Compound	Symmetry	Case	Theory	Result
CuPtRh3	P21/m	-	ML-r2SCAN	density 13.7 g/cm³
Cs2SnSrTe4 (101)	I-42m	-	ML-r2SCAN+rVV10	filled surface states above valence top 0.215 eV
AsCaO6V	P-31c	-	ML-HSE06	estimated least direct gap 3.21 eV
O4PuW	P21/c	-	ML-r2SCAN	lead of parallel spins over the best other order 1 meV per magnetic atom
KSr2V2O7Cl	Pma2	at 300 K	ML-r2SCAN+U	median speed (heat carriers) 2.20 km/s
Ga4O12RuY2	P63/m	-	ML-r2SCAN+rVV10	widest phonon gap 16 cm-1
SiGe (Ge fraction 0.09375)/SiGe (Ge fraction 0.46875) on Si0.625Ge0.375(001)	-	-	ML-HSE06 + spin-orbit coupling	estimated second layer's gap 0.97 eV
Al3Ga4Sr2	Cmce	-	ML-r2SCAN	interband ε2 (5 eV) 4.34